These calculated values have been blurred a little, so none is exact.

Within the approximate HSE06 approximation, the energy of segregation to the interface from within GaN for Al- or Ga-site Si at the AlN-on-GaN(0001) interface (2.85 x 10^14 cm^-2) takes the value 0.2 eV.
If approximate r2SCAN is used for an interstitial F atom at the GaAs-on-Ge(001) interface (1.55 x 10^14 cm^-2), the resulting energy of segregation to the interface from within GaAs is -0.26 eV.
Going by approximate r2SCAN, the energy of segregation to the interface from within In0.5Al0.5P for germanium incorporated on aluminum, gallium or indium sites at the interface between In0.5Al0.5P and the In0.5Ga0.5P(001) substrate (1.55 x 10^14 cm^-2) should be 0.01 eV.
For indium occupying germanium or silicon sites at the interface of silicon grown on (001)-oriented Si0.75Ge0.25 (1.66 x 10^14 cm^-2) (remark: the alloy is an ordered stand-in), the approximate HSE06 energy of segregation to the interface from within Si0.75Ge0.25 is about 0.0 eV.
The approximate r2SCAN value of the energy of segregation to the interface from within Al0.25Ga0.75As for Te substituting for As at the Al0.25Ga0.75As/GaAs(001) heterointerface (1.56 x 10^14 cm^-2) is about 0.02 eV.
Checked the approximate r2SCAN energy of segregation to the interface from within Si0.25Ge0.75 for the Ge/Si0.25Ge0.75(001) heterojunction with Br incorporated interstitially at the interface (0.79 x 10^14 cm^-2) (remark: the alloy is an ordered stand-in) and got about 0.0 eV.
Using approximate r2SCAN, we find that the ΔE_seg (bulk Si → interface) for an interstitial Cl atom at the Si0.5Ge0.5-on-Si(110) interface (0.6 x 10^14 cm^-2) (remark: the alloy is an ordered stand-in) is about -0.22 eV.
The approximate HSE06 value of the ΔE_seg (bulk Si → interface) for beryllium substituted for germanium or silicon at the interface of Si0.5Ge0.5 grown on Si(110) (1.19 x 10^14 cm^-2) (remark: the alloy is an ordered stand-in) is about -0.6 eV.
